Rough figures, taken from calculations and perturbed at random.

The approximate HSE number for the binding energy (positive if they attract) (between neutral defects) of As on C's site next to N on C's site in C (Fd-3m) is about 2.71 eV.
Approximate r²SCAN puts the metastable transition level above valence band (0/-1) for a missing Si atom in Si2N2O (Cmc2_1) (remark: v_Si can rearrange into a lower defect) at 2.3 eV.
In the approximate r²SCAN description of Be substituting for Ga or In at the In0.25Ga0.75N/GaN(0001) interface (2.85×10¹⁴ per cm²), the segregation energy (from the interior of In0.25Ga0.75N) is about 0.20 eV.
For the transition level above valence band (0/-1) for Be on Al's site next to Sc on Al's site in wurtzite AlN (P63mc), the approximate r²SCAN value is 0.5 eV.
Entry for vacancy-mediated In diffusion on the Ir sublattice in fcc Ir: approximate r²SCAN solute-vacancy binding energy (positive if they attract) = about 0.4 eV.
The approximate r²SCAN prediction for the migration barrier (in all three dimensions) of migration of the O interstitial in zincblende BAs (net charge 0) is 2.67 eV.
The predicted electron barrier from the lower sheet into the upper for a WTeSe/GaS heterobilayer, using approximate r2SCAN+rVV10 with HSE06 band edges, is -0.3 eV.
Turning to Zn substituting for Al or Ga at the AlAs/GaAs(001) interface (1.56×10¹⁴ per cm²), the approximate HSE partition energy (inside AlAs less inside GaAs) amounts to about 0.33 eV.
In this work, the migration barrier (in all three dimensions) for migration of the Ta interstitial in zincblende ZnS (doubly positive, unpaired electrons: 3) (remark: If the spin changes on the way, to 1 unpaired electrons, the barrier in r2SCAN could be as low as 1.21 eV; If the spin changes on the way, to 1 unpaired electrons, the barrier in HSE06 could be as low as 1.48 eV) at the approximate HSE level is 1.6 eV.
The approximate r2SCAN (VASP, relaxed, spin orbit: False) shift of the electron barrier for In-doped a-Ni0.50(Si,Ge)0.50/Si0.5Ge0.5 contact sample 3 (dopant on Si site 1, plane 5, coordination: 2 Ge + 2 Si) is about 0.52 eV.
We consider the junction between In0.4375Ga0.5625As0.4375Sb0.5625 and InAs, pseudomorphic on InAs(110), for which the approximate HSE06 + SOC hole barrier from the first layer into the second is 0.30 eV.
Approximate r2SCAN with hybrid band edges predicts the hole barrier for the La0.8Ta0.2O1.7/GaN interface (remark: a learned potential made the glass) to be about 0.37 eV.
Question: For a crystalline Ir3Hf/ZrO2 gate stack, with 4.5 interfacial O atoms per nm² (remark: a learned potential made the glass), what is the unrelaxed work of separation in approximate r²SCAN? Answer: 4.40 J/m².
The approximate r²SCAN value of the conduction band offset (GaP less Si) for the GaP/Si(001) heterointerface is about 0.49 eV.
Turning to a pair made of F on the O site and a missing Hf atom in hafnon (HfSiO4), the approximate r²SCAN metastable transition level above valence band (-1/-2) amounts to about 0.72 eV.
What does approximate PBE0 give for the binding energy (positive if they attract) (F_i(0) + F_i(0) → F_i–F_i(0)) of interstitial F next to interstitial F in monoclinic ZrO2 (P21/c) (remark: the host may rearrange around F_i–F_i(0); the host may rearrange around F_i(0); F_i can rearrange into a lower defect)? 1.96 eV.
